Crystal, Space group, Case, Theory, Remark, Result
Zr2SiS6, "P-3m1, #164", temperature: 300, ML-r2SCAN+rVV10, -, r2SCAN-BTE orientationally averaged lattice thermal conductivity at 300 K in the isotopically pure limit 9 W/(m·K)
RuGa2, "Fddd, #70", Ge_Ga defect, ML-HSE06, further charges may be stable, (+/0) charge transition level above the VBM 0.6 eV
Cr(110) on CoSi2(111) (fluorite structure), -, -, ML-r2SCAN+rVV10, this method failed a lab check, work of separation W_sep 4.1 J m-2
TiCrGa15AgPb3, "Cm, #8", -, ML-r²SCAN, -, heat of formation 0.0 eV per atom